crystal & symmetry & case & theory & remark & result \\
\hline
monolayer MoSSe (S side down) supported on aluminum(100) & - & - & ML-r2SCAN+rVV10 & - & unrelaxed work of separation 0.5 J/m² \\
amorphous Ga91Nb4Sn3In2 oxide & - & - & ML-r2SCAN+rVV10 & a learned potential made the glass & Young's modulus 117 GPa \\
NiN$_4$ & Pnnm, #58 & - & ML-r²SCAN & - & mean linear thermal expansion at 300 K 21 ppm/K \\
Au$_3$SbS$_3$ & R3c, #161 & - & ML-r²SCAN & without LO-TO splitting & top optical phonon 355 cm-1 \\
YRhAu$_2$ & I$\bar{4}$m2, #119 & - & ML-r²SCAN & - & estimated band gap 0.0 eV \\
NpTl$_2$AgSb$_2$Mo$_2$S$_{12}$ & P2$_1$, #4 & - & ML-r2SCAN+rVV10 & - & hole mass 4 m_e \\
SrMnB$_4$ & Pbam, #55 & (021) slab & ML-GGA-PBEsol & - & surface energy 2.0 J/m2 \\
amorphous magnesium oxide on 3C-SiC & - & - & ML-r2SCAN with hybrid band edges & a learned potential made the glass; this method failed a lab check & electron barrier 2.6 eV \\
Mg6CdCaO8 & P-1 & - & ML-r²SCAN & - & mean electron mass 0.4 m_e \\
Cu$_3$Au(111)/B-terminated aluminium diboride-type zirconium diboride (0001) stack & - & - & ML-r2SCAN+rVV10 & this method failed a lab check & work of separation 3.7 J/m² \\
amorphous Ti66Co20Hf14 oxide & - & - & ML-r2SCAN with HSE06's shift & a learned potential made the glass; this method failed a lab check & estimated Tauc gap 4.0 eV \\
Ni$_{12}$IrZn$_3$ & P4/mmm, #123 & - & ML-r²SCAN & - & estimated band gap 0.0 eV \\
melt-quenched amorphous Hf-Al-Zr-O-N (cation ratio Hf:Al:Zr = 72:24:4, N/(N+O) = 0.52) & - & - & ML-r2SCAN+rVV10 & a learned potential made the glass & formation energy -2.5 eV/atom \\
Ca5MgAu4 & P4/mmm & - & ML-r²SCAN & - & shear modulus 20 GPa \\
SrPd$_5$Sn$_3$ & Cmcm, #63 & - & ML-r2SCAN+rVV10 & - & shear modulus 26 GPa \\
Ag$_3$CSe$_4$ & Pmn2$_1$, #31 & - & ML-r2SCAN+rVV10 & - & bulk modulus 48 GPa \\